# A fitted model's guesses for known or invented materials (not first-principles results)

With ML-r2SCAN, we obtain for BaSc2Si (R-3m) a plasma energy ħω_p of 2.01 eV.